Rough figures, taken from calculations and perturbed at random.

Entry for largely disordered AgPb on amorphous ZrO2 (remark: a learned potential made the glass): approximate r2SCAN unrelaxed work of separation = about 0.36 J/m².
According to approximate r2SCAN, the unrelaxed work of separation for a CuFe gate on Al$_{2}$O$_{3}$ (remark: a learned potential made the glass) equals 0.8 J/m².
As for the TiN(100)/1L ZrNCl junction, the unrelaxed work of separation W$_{sep}$ with approximate r2SCAN+rVV10 comes out at 1.1 J/m².
Checked the approximate r2SCAN+rVV10 unrelaxed work of separation W$_{sep}$ for monolayer WS2 on Hf(10-10) (remark: the sheet didn't stay whole) and got about 6.1 J/m².
For the unrelaxed work of separation for a crystalline Zr$_{3}$MoN$_{4}$ gate on HfO$_{2}$ (remark: a learned potential made the glass), the approximate r2SCAN value is about 2.50 J/m².
Question: For the W(111)/1L PbI$_{2}$ junction, what is the unrelaxed work of separation W$_{sep}$ in approximate r2SCAN+rVV10? Answer: 0.80 J/m².
Approximate r2SCAN+rVV10 predicts the unrelaxed work of separation W$_{sep}$ for the VS$_{2}$/1L h-BN junction to be about 0.1 J/m².
The entry for the Pd(111)/1L WSi$_{2}$N$_{4}$ junction records the approximate r2SCAN+rVV10 unrelaxed work of separation W$_{sep}$ as about 0.60 J/m².
The short answer is that the approximate r2SCAN+rVV10 unrelaxed work of separation W$_{sep}$ for the HfSiS/1L GaTe junction is about 0.62 J/m².
Entry for a crystalline Ru$_{3}$Ti gate on Al$_{2}$O$_{3}$, with 7 O/nm² at the interface (remark: a learned potential made the glass): approximate r2SCAN unrelaxed work of separation = 2.2 J/m².
The approximate r2SCAN functional places the unrelaxed work of separation for a Ta$_{3}$Sc gate on SiO$_{2}$ (remark: a learned potential made the glass) at 3.5 J/m².
If approximate r2SCAN+rVV10 is used for the Ti(11-20)/1L WSSe (S side down) junction (remark: the sheet didn't stay whole), the resulting unrelaxed work of separation W$_{sep}$ is 3.32 J/m².
As for an IrSn gate on ZrO$_{2}$ (remark: a learned potential made the glass), the unrelaxed work of separation with approximate r2SCAN comes out at 0.35 J/m².
The predicted unrelaxed work of separation W$_{sep}$ for monolayer WSe2 on Rh(111), using approximate r2SCAN+rVV10, is about 1.28 J/m².
The approximate r2SCAN unrelaxed work of separation for Zr3Ir on amorphous ZrO2 (remark: a learned potential made the glass) is 3.76 J/m².
